## cobalt monogermanide (CoGe) (Pnma, orthorhombic), (011) surface plane
ML-r²SCAN results
adsorption energy of S by r2SCAN: -1.25 eV